Approximate values from a learned model

compound  symmetry  system  method  result
ordered YSe0.75S0.25  Cmmm, #65  -  ML-r2SCAN+rVV10  interband ε2 at 2 eV 5.15
Cu2CdSiSe4  Pmn21  interstitial H  ML-r2SCAN, against HSE06's band edges  deepest defect transition level, from the nearer of the VBM and CBM 0.65 eV